Estimates for ideal, clean interfaces

{"compound": "P63/mmc Cd(10-10) on Cmc21 Bi2GeO5(100)", "method": "estimated r2SCAN+rVV10", "remark": "this method failed a lab check: work of separation", "work of interfacial separation [J/m2]": 0.71}